Estimates, from a fitted model

Columns: ML-estimated electrical resistivity [microhm-centimetres]; ML-estimated formation enthalpy [eV/at.]; ML-estimated thermal conductivity [W m⁻¹ K⁻¹]; ML-estimated volume per atom [Å^3]
Na3Sr3Co4N4, 118 -0.41 3.27 19.07
Sn2Ta3, 179 -0.15 6.4 19.41
TbPdAl4Si2, 43.1 -0.58 20.7 18.47
Eu3Sn13Ir4, 113 -0.53 7.3 23.1
Al6MnY4Ge6, 71 -0.58 12.3 18.91
Mg2Ti3NbC2, 37.4 -0.53 27.7 15.01
Cs4Si23, 111 -0.08 10.6 21.3
Zr0.9Ti0.1O, 90 -2.9 4.22 12.70
B2Ni9Si4, 47.8 -0.47 18.6 10.44
NdGa4Si2Sn, 43.9 -0.31 18.9 20.9
PdAlSc, 39.1 -0.9 22.8 17.43
Cu20Ce3Si6, 38.5 -0.30 21.2 14.28
P7Sb8Pd9, 50 -0.40 17.3 18.92
Cu0.05Au0.04Pd0.96Te2, 57 -0.30 14.8 23.9
Ti2CSe (P63/mmc, no. 194), 53 -1.2 21.6 13.44
DyNi2B2N0.2C0.8 (I4/mmm, no. 139), 46.5 -0.54 22.3 10.85